{"compound": "Sn2Sr2BaNa2", "space_group": "R-3m", "method": "ML-GW (G0W0@HSE06)", "predicted band gap [eV]": 0.66}
{"compound": "GeSiTe3", "space_group": "C2/c", "method": "ML-HSE06 hybrid DFT", "predicted band gap [eV]": 1.23}
{"compound": "Bi2In2Sr2P", "space_group": "C2/m", "method": "ML-HSE06 hybrid DFT", "predicted band gap [eV]": 0.00}
{"compound": "Ta9Ir5O30", "space_group": "C2", "method": "ML-HSE06 hybrid DFT", "predicted band gap [eV]": 2.57}
{"compound": "Ag3S2", "space_group": "P-3m1", "method": "ML-HSE06 hybrid DFT", "predicted band gap [eV]": 0.00}
{"compound": "Mo5O2S8", "space_group": "Cmcm", "method": "ML-HSE06 hybrid DFT", "predicted band gap [eV]": 1.59}
{"compound": "Mn2NiWO6", "space_group": "Pmc21", "method": "ML-PBE0", "predicted band gap [eV]": 3.66}
{"compound": "Pt27Sc4La2Ca2O", "space_group": "P4mm", "method": "ML-HSE06 hybrid DFT", "predicted band gap [eV]": 0.00}
{"compound": "Ra2SeF2", "space_group": "I4/mmm", "method": "ML-HSE06 hybrid DFT", "predicted band gap [eV]": 3.66}
{"compound": "PtBa3S2", "space_group": "Immm", "method": "ML-HSE06 hybrid DFT", "predicted band gap [eV]": 2.81}
{"compound": "La3NaSe4", "space_group": "Pm-3m", "method": "ML-HSE06 hybrid DFT", "predicted band gap [eV]": 0.00}
{"compound": "Sn3Al6Be2MgN12", "space_group": "I-4", "method": "ML-HSE06 hybrid DFT", "predicted band gap [eV]": 3.58}
{"compound": "EuGe2VO7", "space_group": "C2", "method": "ML-HSE06 hybrid DFT", "predicted band gap [eV]": 1.05}
{"compound": "Ca8Bi6N21", "space_group": "P-1", "method": "ML-HSE06 hybrid DFT", "predicted band gap [eV]": 0.00}
{"compound": "Ba6LaYFe6O18", "space_group": "R-3", "method": "ML-HSE06 hybrid DFT", "predicted band gap [eV]": 4.13}
{"compound": "RbClO2", "space_group": "Cmcm", "method": "ML-HSE06 with spin-orbit coupling", "predicted band gap [eV]": 4.35}
{"compound": "ordered Li0.5K0.5O", "space_group": "C2/c", "method": "ML-HSE06 hybrid DFT", "predicted band gap [eV]": 4.64}
{"compound": "C4H6FKN2O6S", "space_group": "P-1", "method": "ML-HSE06 hybrid DFT", "predicted band gap [eV]": 5.53}
{"compound": "Ti4CaGe3O12", "space_group": "R-3", "method": "ML-HSE06 hybrid DFT", "predicted band gap [eV]": 2.42}
{"compound": "PdLaLiO3", "space_group": "P-1", "method": "ML-HSE06 hybrid DFT", "predicted band gap [eV]": 2.46}
{"compound": "Mg2YAgTe4", "space_group": "P21/c", "method": "ML-G0W0 with spin-orbit coupling", "predicted band gap [eV]": 2.13}
{"compound": "Mn3Ru4V6O24", "space_group": "P-1", "method": "ML-HSE06 hybrid DFT", "predicted band gap [eV]": 1.02}
{"compound": "GeTaO4", "space_group": "C2/m", "method": "ML-HSEsol", "predicted band gap [eV]": 3.81}
{"compound": "Ni2SrO6", "space_group": "C2/m", "method": "ML-HSE06 hybrid DFT", "predicted band gap [eV]": 2.25}
{"compound": "WMn2MgN4", "space_group": "I-42m", "method": "ML-HSE06 hybrid DFT", "predicted band gap [eV]": 2.51}
{"compound": "ordered AgIn0.5Ga0.5SSe", "space_group": "C2", "method": "ML-HSE06+D3", "predicted band gap [eV]": 1.53}
{"compound": "VTiO4", "space_group": "C222_1", "method": "ML-HSE06 hybrid DFT", "predicted band gap [eV]": 2.06}
{"compound": "Ca3MgSi4O12", "space_group": "Ia-3", "method": "ML-HSE06 hybrid DFT", "predicted band gap [eV]": 6.48}
{"compound": "Ti2LiN3", "space_group": "Cmcm", "method": "ML-HSE06 hybrid DFT", "predicted band gap [eV]": 0.98}
{"compound": "ZnRa2F6", "space_group": "P1", "method": "ML-HSE06 hybrid DFT", "predicted band gap [eV]": 7.07}
{"compound": "Li3B3Te2O12", "space_group": "Ia-3d", "method": "ML-HSE06 hybrid DFT", "predicted band gap [eV]": 5.12}
{"compound": "Li6B4O9", "space_group": "P2_1/c", "method": "ML-HSE06 hybrid DFT", "predicted band gap [eV]": 7.02}